Estimated by a model fitted to DFT

We ran ML-predicted HSE06 on the Mg_Al-Sc_Al pair in α-Al2O3 (remark: shallow levels aren't counted) and found that its 0/-1 charge-state transition energy above the VBM is 0.89 eV.